Estimates, from a fitted model

# ML-estimated band gap [eV]; ML-estimated thermal conductivity [W/(m K)]; ML-estimated Debye temperature θ_D [kelvin]
Ca0.98Hg0.02F2 is 9.87 7.3 491
Al2Zn0.4Co0.6Se4 is 2.39 2.3 273
ZnS0.76O0.24 is 3.06 6.1 349
FeH10Br3O14 is 3.13 1.6 297
Zn0.92Mn0.08Se is 2.75 5.4 259
Cu1.69Al0.9Se1.31 is 1.99 5.3 255
LiNb0.45Ta0.55O3 is 4.03 3.8 505
Cd3AsBrO4 is 3.14 1.6 244
Be0.99Zn0.01S is 4.34 69 683
Mg2B2Te2Se3 is 2.46 3.2 209
In0.2Nd0.8B5O10H2 is 5.27 2.4 500
Ba0.08Ge0.92S is 1.71 0.9 259
Ge0.33TePb0.67 is 0.39 1.0 171
Ta1.99Nb0.01ZnO6 is 4.02 3.4 436
Tl2TeS2.95O0.05 [Pnma] is 1.61 0.49 140
Na2V3H5O11 is 3.09 1.9 396